Machine-learning estimates for possibly hypothetical materials (not simulated directly):

| compound | space group | method | largest atomic moment [μB] |
|---|---|---|---|
| rhombohedral Ca2La2Al3CoPt6 | R-3, No. 148 | ML-r2SCAN | 1.87 |